Machine-learning estimates, not calculations

Crystal; Space group; System; Functional; Remark; Result
rock-salt MgO; -; Li_Mg substitutional defect adjacent to P occupying one O site; ML-estimated HSE06; shallow levels aren't counted; E_C − ε(+4/+2) 5.52 eV
monoclinic HfO2; P21/c; Ag in place of one Hf atom next to an I_O substitution; ML-predicted HSE06; shallow levels aren't counted; E_C − ε(+6/+4) 5.16 eV
bixbyite In2O3; -; La_In-N_O complex; surrogate HSE06; shallow levels aren't counted; CBM-referenced depth of ε(+3/+2) 1.46 eV
α-quartz SiO2; -; Fe-on-Si substitution next to C substituting for Si; surrogate HSE06; shallow levels aren't counted; energy of the -1/-2 transition below the conduction band bottom 0.14 eV
orthorhombic Si2N2O; -; substitutional N on the O sublattice next to a Nb atom occupying a Si site; ML-HSE06; shallow levels aren't counted; 0/-1 thermodynamic level below the CBM 2 eV
4H-SiC; P63mc; S on the C sublattice and the F_C substitutional defect side by side; surrogate HSE06; shallow levels aren't counted; +2/+1 level below the conduction band minimum 1.1 eV
cassiterite (SnO2); -; In at a site normally held by Sn and Sc occupying one Sn site on neighbouring sites; estimated HSE06; shallow levels aren't counted; E_C − ε(0/-1) 1.91 eV
zinc-blende SiGe; F-43m; Sn-on-Ge substitution immediately neighbouring Re on the Ge sublattice, an ordered alloy; ML-estimated HSE06; shallow levels aren't counted; energy of the +3/+2 transition below the conduction band bottom 1 eV
diamond; -; complex of Zn occupying one C site and the Br_C substitutional defect at nearest-neighbour separation; ML-HSE06; shallow levels aren't counted; 0/-1 thermodynamic level below the CBM 2.08 eV
beta-Si3N4; -; nearest-neighbour configuration of a single O atom replacing N and the C_i defect; ML-estimated HSE06; shallow levels aren't counted; transition level below conduction band (+1/0) 3.57 eV
Si-I; -; Ni interstitial beside interstitial N; estimated HSE06; shallow levels aren't counted; charge transition level (+1/0) below the conduction band minimum 0.64 eV
zinc-blende ZnS; F-43m; Ca_Zn-I_S complex; ML-predicted HSE06; shallow levels aren't counted; E_C − ε(+1/-1) 0.18 eV
tetragonal SrTiO3; -; C at an interstitial site as a nearest neighbour of In at a site normally held by Ti; ML-predicted HSE06; shallow levels aren't counted; depth of the 0/-1 level below the CBM 0.5 eV
zinc-blende ZnTe; -; substitutional Mo on the Zn site and an extra Be atom between lattice sites on neighbouring sites; ML-estimated HSE06; shallow levels aren't counted; transition level below conduction band (+2/+1) 0.97 eV